## Pd₃Cu₄Zn₂ (space group No. 137)
ML-r2SCAN meta-GGA results
reflectivity at 450 nm: 56.1 %

## Zn₂(AsO₄)(OH) (space group No. 2)
ML-r2SCAN meta-GGA results
total infrared absorption intensity: 4404 km/mol

## Y2Ni15Zn2 (space group R-3m)
ML-r2SCAN meta-GGA results
imaginary part of the dielectric constant at a wavelength of 633 nm: 21.9

## Sr3La2P2O9(HPO4)(OH)2 (space group Cc)
ML-r2SCAN shifted to the HSE06 gap results
E_onset (direct absorption, α = 10/μm): 7.55 eV

## Ca(SbF6)F (space group P-1)
ML-r2SCAN meta-GGA results
α_h: 20.6

## BeZrNb₂O₈ (space group No. 3)
ML-r2SCAN meta-GGA results
wavenumber of the highest-lying longitudinal polar phonon: 948 1/cm

## Rh (001) coating on TiSi₂ (010) (C49 type)
ML-r2SCAN+rVV10 results
remark: this method failed a lab check
work of adhesion (capped at twice the metal surface energy): 5.2 J m-2

## Ba₅W₂V₃Ge (space group No. 187)
ML-r2SCAN meta-GGA results
Im ε_inter at ħω = 1.25 eV: 21.9

## Ca₁₁Sb₂Te₇S (space group No. 156), at 300 kelvin
ML-r2SCAN+rVV10 results
median velocity of the phonons responsible for heat conduction: 2.00 km/s

## RhGe/O-terminated diamond (110) Schottky junction
ML-r2SCAN with HSE06 band edges results
remark: this method failed a lab check
p-type barrier height: 1.73 eV

## Ge(SO₃)₂ (space group No. 89), at 300 kelvin
ML-r2SCAN meta-GGA results
phonon thermal conductivity parallel to c: 3.34 W/(m·K)

## K3AuTe2 (space group R-3c)
ML-r2SCAN+rVV10 results
F_vib(200 K): -28.5 meV atom⁻¹